Q: What does ML-r²SCAN give for UAu2P2 (P4/nmm)?
A: The plasma frequency is 2.60 eV.

Task: estimate the ML-r²SCAN result for Th4Ti6Bi5B3N2 (P63/mmc).
Answer: plasma frequency 1.90 eV

Q: What does ML-r²SCAN give for Ca2Pt3Ga4Mn (P-4m2)?
A: The plasma frequency is 3.67 eV.

Task: estimate the ML-r²SCAN result for YNi2 (Fd-3m).
Answer: plasma frequency 3.20 eV

Task: estimate the ML-r²SCAN result for Sc4Ta3C7 (R-3m).
Answer: plasma frequency 3.83 eV

Task: estimate the ML-r²SCAN result for IrV2Se6 (P-1).
Answer: plasma frequency 0.98 eV

Q: What does ML-r²SCAN+rVV10 give for NbRhGe (Pnma)?
A: The plasma frequency is 1.62 eV.

Q: What does ML-r²SCAN give for Mg2IrPd (P4/mmm)?
A: The plasma frequency is 5.85 eV.

Q: What does ML-r²SCAN give for La3Pd3Al2 (Pnma)?
A: The plasma frequency is 2.28 eV.

Q: What does ML-r²SCAN give for Y2CuAg3 (Pca21)?
A: The plasma frequency is 4.12 eV.

Q: What does ML-r²SCAN give for La8AgBa2 (C2/m)?
A: The plasma frequency is 1.95 eV.

Q: What does ML-r²SCAN give for La9Co3Ag2Pd2Pt4 (P3m1)?
A: The plasma frequency is 2.03 eV.

Task: estimate the ML-r²SCAN result for La2Ir7Al12 (P-6).
Answer: plasma frequency 2.83 eV

Q: What does ML-r²SCAN give for Ba5Pa3O12 (P21/c)?
A: The plasma frequency is 0.45 eV.

Q: What does ML-r²SCAN, from the Fermi surface give for Ag2Cr (Pnma)?
A: The mean plasma frequency is 4.02 eV.

Q: What does ML-r²SCAN give for Ba12Al6In3Pd4Pt2 (C2/m)?
A: The plasma frequency is 1.79 eV.

Task: estimate the ML-r²SCAN result for BaRh6B4 (P6/mmm).
Answer: plasma frequency 4.18 eV

Task: estimate the ML-r²SCAN result for Ca2Ta4TiAu10 (Pbam).
Answer: plasma frequency 3.01 eV

Task: estimate the ML-r²SCAN, from the Fermi surface result for Ti4Ge3N (R-3m).
Answer: mean plasma frequency 3.80 eV

Q: What does ML-r²SCAN give for TiFeSi (P-62m)?
A: The plasma frequency is 2.14 eV.

Q: What does ML-r²SCAN give for Hf2TiN3 (P-3m1)?
A: The plasma frequency is 6.89 eV.

Task: estimate the ML-r²SCAN result for MnRh2Al8 (Immm).
Answer: plasma frequency 2.87 eV

Q: What does ML-r²SCAN give for Hf3Zn2GaNi6 (P3)?
A: The plasma frequency is 2.86 eV.

Q: What does ML-r²SCAN give for YPd5As2 (Immm)?
A: The plasma frequency is 3.26 eV.

Q: What does ML-r²SCAN give for Hf8Ga16Fe3Co9 (Cmm2)?
A: The plasma frequency is 1.80 eV.

Q: What does ML-r²SCAN give for Cr13Mn3 (P1)?
A: The plasma frequency is 2.02 eV.

Task: estimate the ML-r²SCAN result for CaFe4Pt2 (P42/mnm).
Answer: plasma frequency 4.11 eV

Task: estimate the ML-r²SCAN result for CaPd2In (P63/mmc).
Answer: plasma frequency 5.79 eV

Task: estimate the ML-r²SCAN result for MgSr4Zn3 (I4/mmm).
Answer: plasma frequency 4.20 eV

Q: What does ML-r²SCAN+rVV10 give for Y6Ti2IrSe14 (Imm2)?
A: The plasma frequency is 0.91 eV.

Q: What does ML-r²SCAN give for YZn4Fe3P (P4/m)?
A: The plasma frequency is 2.19 eV.

Task: estimate the ML-r²SCAN+rVV10 result for Sc2Te (P6_3/mmc).
Answer: plasma frequency 2.13 eV